Compound  Space group  Functional  CBM effective mass [m_0]
rhombohedral K3PtIn3S8  R-3m  ML-DFT-r2SCAN  0.6